formula  space group  case  theory  remark  result
amorphous Al2Zn2O5 on Ge  -  -  ML-r2SCAN with hybrid band edges  a learned potential made the glass; this method failed a lab check  conduction-band offset ΔEc (Al2Zn2O5 minus Ge) 1.40 eV
SiO2/HfO2 (amorphous, oxide dipole layer with B/Bi = 75/25)  -  -  ML-r2SCAN  a learned potential made the glass; this method failed a lab check; the HfO2 is largely crystalline  Vt shift -0.454 V
a-Ni-Au-Zn (28 at.% Au and 6 at.% Zn, balance Ni)  -  -  ML-r2SCAN  a learned potential made the glass  density 12.73 g/cc
Ba12SmCa6  No. 148  -  ML-r2SCAN  4f levels left out  predicted VBM–CBM gap 0.00 eV
Na6TaV17O48  No. 12  -  ML-HSE06  -  predicted VBM–CBM gap 2.90 eV
Mg2SeS  No. 51  (100) face, from the bulk band edges  ML-HSE06  -  ionization potential 6.22 eV
In0.1875Al0.8125Sb/In0.3125Al0.125Ga0.5625As heterojunction, (001) orientation, at the in-plane lattice constant of InP  -  -  ML-HSE06 + SOC  this method failed a lab check  VBM of In0.1875Al0.8125Sb relative to In0.3125Al0.125Ga0.5625As 0.57 eV
LaCo2Ga3  No. 160  -  ML-r2SCAN  -  shear modulus G 50 GPa